Properties predicted by machine learning for materials that may not exist

| Crystal | Method | Remark | E_c − E_F at the interface [eV] |
|---|---|---|---|
| cubic HfMo₂ (110) contact to orthorhombic Sc₂S₃ (001), fit 2 | ML-r2SCAN+rVV10 with HSE06 band edges | this method failed a lab check | 0.18 |